# Predictions of a model fitted to DFT for possibly hypothetical materials

V4CSb2P (space group No. 164) | ML-DFT (r2SCAN) | plasma energy: 2.77 eV
Y2RuRh3Si4 (space group No. 115) | ML-DFT (r2SCAN) | plasma energy: 4.25 eV
Co4Ni5Al (space group Cmmm) | ML-DFT (r2SCAN) | plasma energy: 5.30 eV
Tb2InNi5C4 (space group No. 129) | ML-DFT (r2SCAN) | plasma energy: 3.03 eV